Task: estimate the ML-HSE result for ThB₂O₅ [C2/c, #15].
Answer: predicted band gap 6.88 eV

Task: estimate the ML-HSE result for ScSrFe2O5 [Pmma].
Answer: predicted band gap 1.84 eV